Machine-learning estimates, not calculations

Compound  Space group  System  Method  Result
bixbyite In2O3  Ia-3  Cu on In's site next to Ni on In's site  ML-estimated HSE06  pair binding energy for neutral pair from neutral constituents (positive = bound) 0.61 eV
2H-tungsten diselenide  -  Ge–Nb defect pair (Ge_W–Nb_W)  ML-HSE06  pair binding energy for Ge_W′ + Nb_W′ ⇌ (Ge_W–Nb_W)′′ (positive = bound) -0.49 eV
α-aluminum oxide  No. 167  Cl–Ga defect pair (Cl_O–Ga_O)  ML-estimated HSE06  pair binding energy for Cl_O′ + Ga_O′′ ⇌ (Cl_O–Ga_O)′′′ (positive = bound) 0.96 eV
HZO  No. 7  N–O defect pair (N_i–O_i), chemically ordered alloy  ML-HSE06  pair binding energy for N_i′ + O_i′′ ⇌ (N_i–O_i)′′′ (positive = bound) 0.3 eV
β-silicon nitride  No. 176  Li–Ti defect pair (Li_Si–Ti_Si)  ML-predicted HSE06  pair binding energy for Li_Si′ + Ti_Si^× ⇌ (Li_Si–Ti_Si)′ (positive = bound) 0.57 eV
monoclinic hafnia  No. 14  I–Sn defect pair (I_O–Sn_Hf)  ML-HSE06  pair binding energy for I_O^• + Sn_Hf′′ ⇌ (I_O–Sn_Hf)′ (positive = bound) 1.22 eV
4H-SiC  P63mc  As on C's site next to Ga on Si's site  surrogate HSE06  pair binding energy for Fermi level at the conduction band minimum (positive = bound) 0.56 eV
zirconium orthosilicate  No. 141  Sc–Y defect pair (Sc_Zr–Y_Zr)  ML-predicted HSE06  pair binding energy for neutral pair from neutral constituents (positive = bound) 0.42 eV
rutile stannic oxide  No. 136  Zn–Na defect pair (Zn_Sn–Na_i)  ML-estimated HSE06  pair binding energy for Zn_Sn′′ + Na_i^• ⇌ (Zn_Sn–Na_i)′ (positive = bound) 1.4 eV
C  Fd-3m  Al on C's site next to F on C's site  ML-predicted HSE06  pair binding energy for Al_C′ + F_C′ ⇌ (Al_C–F_C)′′ (positive = bound) 3.39 eV
HfSiO4  I41/amd  Na on Si's site next to Y on Hf's site  ML-predicted HSE06  pair binding energy for Na_Si^• + Y_Hf′ ⇌ (Na_Si–Y_Hf)^× (positive = bound) 0.53 eV
diamond cubic Si  Fd-3m  P on Si's site next to interstitial Fe  surrogate HSE06  pair binding energy for neutral pair from neutral constituents (positive = bound) 0.01 eV